# Estimates from a network trained on simulations for possibly hypothetical materials (not first-principles results)

ML-r2SCAN on a learned potential's paths gives tellurium vacancy diffusion in Chevrel-phase Mo3Te4 (path: the easiest) an E_mig of 1.29 eV.
ML-r2SCAN on a learned potential's paths predicts that Ti migration by the interstitial mechanism in TiMo2CoP4 (P-3m1) (path: the easiest) has an E_mig of 1.36 eV.
ML-r2SCAN on a learned potential's paths gives Fr migration by the interstitial mechanism in Fr2UO2S2 (C2/m) (charge: 2, path: the easiest) an E_mig of 0.17 eV.
ML-r2SCAN on a learned potential's paths predicts that Fe migration by the vacancy mechanism in ZnFe20Si4Au7 (I4/mcm) (path: the easiest) has an E_mig of 0.87 eV.
ML-r2SCAN+rVV10 on a learned potential's paths gives copper vacancy diffusion in Zn4Cu8SnGe3Se16 (No. 1) (path: the easiest) an E_mig of 0.94 eV.
ML-r2SCAN on a learned potential's paths predicts that sulfur vacancy diffusion in ZnSO4 (No. 10) (ion charge: 3, path: the easiest) has an E_mig of 1.74 eV.
ML-r2SCAN on a learned potential's paths gives silicon vacancy diffusion in CeSi2 (No. 150) (path: the easiest) an E_mig of 0.39 eV.
ML-r2SCAN on a learned potential's paths gives Mg migration by the interstitial mechanism in Sr2MgSe3 (Pnma) (charge: 2, path: the easiest) an E_mig of 0.57 eV.